{"compound": "SiGe channel with a Sc0.7Mg0.3O1.35 dielectric", "method": "ML-r2SCAN with hybrid band edges", "remark": "a learned potential made the glass; this method failed a lab check", "ΔEc (insulator relative to the semiconductor) [eV]": 2.18}